Compound & Method & Remark & ΔE$_v$ (AlP relative to Si$_{0.75}$Ge$_{0.25}$) [eV] \\
\hline
AlP/SiGe (Ge fraction 0.25) interface, pseudomorphic on AlAs$_{0.9375}$P$_{0.0625}$(001) & ML-HSE06+SOC & this method failed a lab check & -0.94 \\